Estimates, from a fitted model

For each compound: ML-estimated band gap energy [eV]; ML-estimated ε_0
Cu2Sn0.3Si0.7C3 1.90 10.4
In4Hg3Li6S12 2.66 9.6
Cs2TeCl4I2 2.05 7.9
Rb2.48Fe1.66Ti5.52O16 2.24 21.1
Gd3.67Sc0.33S6 2.23 20.6
Cd0.2Ga0.92Sb0.8Te0.08 0.65 16.5
KCoSe2 0.96 9.9
KLi2Bi3As2S11 1.62 30.5